Rough figures, taken from calculations and perturbed at random

| formula | system | functional | remark | position of the +5/+4 level above the VBM [eV] |
|---|---|---|---|---|
| baddeleyite-type HfO2 | empty O lattice site paired with N occupying one O site at nearest-neighbour distance | approximate HSE06 | the host may rearrange around N_O–v_O(+5) | 0.95 |